ML estimates for materials that may not exist (not first-principles results):

According to ML-r²SCAN, CaTa2O6 (Pbcn) has an isotope-pure κph at T = 300 K, averaged over directions (BTE, r2SCAN) of 5 W m-1 K-1. According to ML-r²SCAN, LuTaO4 (C2/c) (at 300 K) has a lattice thermal conductivity κl in the absence of isotopic disorder of 6 W m-1 K-1. According to ML-r²SCAN+rVV10, monoclinic Al2Se2Te (C2/m, #12) (temp. 300 K) has a lattice thermal conductivity κl in the absence of isotopic disorder of 3 W m-1 K-1. At the ML-r²SCAN level, monoclinic As3Mg2PSn2 (C2, #5) (temp. 300 K) shows a lattice thermal conductivity κl in the absence of isotopic disorder of 13 W m-1 K-1. According to ML-r²SCAN+rVV10, Be4AlZn9AsS13 (P3) (temperature: 300) has an isotope-pure κph at T = 300 K, averaged over directions (BTE, r2SCAN) of 16 W m-1 K-1. At the ML-r²SCAN+rVV10 level, Y4S3Se3 (R3m) shows an isotope-pure κph at T = 300 K, averaged over directions (BTE, r2SCAN) of 4 W m-1 K-1. At the ML-r²SCAN+rVV10 level, FeSI (Pnma) (at 300 K) shows a lattice thermal conductivity κl in the absence of isotopic disorder of 3.0 W m-1 K-1. At the ML-r²SCAN level, BaMnIrO6 (P312) (at 300 K) shows a lattice thermal conductivity κl in the absence of isotopic disorder of 6 W m-1 K-1. At the ML-r²SCAN level, monoclinic BrMoO10Sc3Sr3 (Pc, #7) (temp. 300 K) shows a lattice thermal conductivity κl in the absence of isotopic disorder of 2.0 W m-1 K-1. According to ML-r²SCAN, monoclinic K2O12P4Zn (Cm, #8) (temp. 300 K) has a lattice thermal conductivity κl in the absence of isotopic disorder of 1.1 W m-1 K-1. At the ML-r²SCAN+rVV10 level, tetragonal Al2MgTe4 (I-4, #82) shows an isotope-pure κph at T = 300 K, averaged over directions (BTE, r2SCAN) of 5 W m-1 K-1. According to ML-r²SCAN, GdBiO3 (Pnma) (at 300 K) has a lattice thermal conductivity κl in the absence of isotopic disorder of 4 W m-1 K-1. According to ML-r²SCAN, TlBi2O4Cl (P4/mmm) (at 300 K) has a lattice thermal conductivity κl in the absence of isotopic disorder of 4 W m-1 K-1. At the ML-r²SCAN level, orthorhombic Be3Cs5Gd5Te15Zn2 (Cmcm, #63) (temp. 300 K) shows a lattice thermal conductivity κl in the absence of isotopic disorder of 0.6 W m-1 K-1. At the ML-r²SCAN+D4 level, monoclinic Cl2MoO2 (Cc, #9) shows an isotope-pure κph at T = 300 K, averaged over directions (BTE, r2SCAN) of 1.8 W m-1 K-1. At the ML-r²SCAN+U level, cubic MgNiO2 (Fd-3m, #227) (temp. 300 K) shows a lattice thermal conductivity κl in the absence of isotopic disorder of 31 W m-1 K-1. At the ML-r²SCAN+rVV10 level, In3GaSb4 (I-42m) (at 300 K) shows a lattice thermal conductivity κl in the absence of isotopic disorder of 12 W m-1 K-1. At the ML-r²SCAN level, monoclinic AsCsTe3Zn (P2_1/m, #11) shows an isotope-pure κph at T = 300 K, averaged over directions (BTE, r2SCAN) of 0.6 W m-1 K-1. According to ML-r²SCAN+U, monoclinic CaF2MnO2 (P2/c, #13) (temp. 300 K) has a lattice thermal conductivity κl in the absence of isotopic disorder of 4 W m-1 K-1. At the ML-r²SCAN level, orthorhombic CuFeGaO4 (Imma, #74) (temperature: 300) shows an isotope-pure κph at T = 300 K, averaged over directions (BTE, r2SCAN) of 17 W m-1 K-1. According to ML-r²SCAN, orthorhombic O6PtTi2 (Pnnm, #58) has an isotope-pure κph at T = 300 K, averaged over directions (BTE, r2SCAN) of 9 W m-1 K-1. At the ML-r²SCAN+rVV10 level, trigonal As2BaCdMg (P3m1, #156) (temperature: 300) shows an isotope-pure κph at T = 300 K, averaged over directions (BTE, r2SCAN) of 4 W m-1 K-1. At the ML-r²SCAN level, trigonal Al2LiNaO4 (P-3m1, #164) (temperature: 300) shows an isotope-pure κph at T = 300 K, averaged over directions (BTE, r2SCAN) of 22 W m-1 K-1. At the ML-r²SCAN level, monoclinic AsO4Tb (C2/c, #15) (temp. 300 K) shows a lattice thermal conductivity κl in the absence of isotopic disorder of 7 W m-1 K-1. According to ML-r²SCAN, triclinic AmCO5Rb (P-1, #2) (temperature: 300) has an isotope-pure κph at T = 300 K, averaged over directions (BTE, r2SCAN) of 1.4 W m-1 K-1. According to ML-r²SCAN+rVV10, monoclinic FeK3P2 (C2/c, #15) (temp. 300 K) has a lattice thermal conductivity κl in the absence of isotopic disorder of 1.1 W m-1 K-1. At the ML-r²SCAN+rVV10 level, monoclinic As3GaSnZn (P2_1, #4) (temperature: 300) shows an isotope-pure κph at T = 300 K, averaged over directions (BTE, r2SCAN) of 18 W m-1 K-1. According to ML-r²SCAN, Tl3BiBeS7 (P63) (at 300 K) has a lattice thermal conductivity κl in the absence of isotopic disorder of 0.5 W m-1 K-1. According to ML-r²SCAN, cubic ordered Mg0.25Cd0.75Te (P-43m, #215) has an isotope-pure κph at T = 300 K, averaged over directions (BTE, r2SCAN) of 5 W m-1 K-1. According to ML-r²SCAN+rVV10, orthorhombic Ba2HgS5Th (Cmc2_1, #36) has an isotope-pure κph at T = 300 K, averaged over directions (BTE, r2SCAN) of 1.3 W m-1 K-1. At the ML-r²SCAN+rVV10 level, tetragonal Bi2S5Si (I-4, #82) (temp. 300 K) shows a lattice thermal conductivity κl in the absence of isotopic disorder of 0.7 W m-1 K-1. At the ML-r²SCAN level, orthorhombic CaGe2O5 (Pmma, #51) (temperature: 300) shows an isotope-pure κph at T = 300 K, averaged over directions (BTE, r2SCAN) of 8 W m-1 K-1.